These calculated values have been blurred a little, so none is exact

We ran approximate HSE06 on Sn replacing a Hf atom next to W substituting for Hf in monoclinic HfO2 and found that its CBM-referenced depth of ε(+1/0) is 1.55 eV.

We ran approximate HSE06 on a complex of a vacant O site and a H_i interstitial in θ-Al2O3 (remark: the atom fills the vacancy) and found that its depth of the +1/-1 level below the CBM is 0.92 eV.

When the 1NN complex of C substituting for O with substitutional B on the Si site in alpha-quartz SiO2 (P3221) is calculated with approximate HSE06 (remark: B_Si–C_O(-3) has rearranged away from the named sites; B_Si–C_O(-3) may not be converged), the depth of the -2/-3 level below the CBM is 1.51 eV.